Surrogate-model predictions for known or invented materials (not simulated directly)

Calculations on non-crystalline (ZnO)<sub>0.75</sub>(MgO)<sub>0.25</sub> with ML-r²SCAN+rVV10 (remark: a learned potential made the glass) yield a Young's modulus E of 94 GPa. With ML-r²SCAN+rVV10, we obtain for non-crystalline (Ta<sub>2</sub>O<sub>5</sub>)<sub>0.62</sub>(Ga<sub>2</sub>O<sub>3</sub>)<sub>0.38</sub> (remark: a learned potential made the glass) a Young's modulus E of 88 GPa.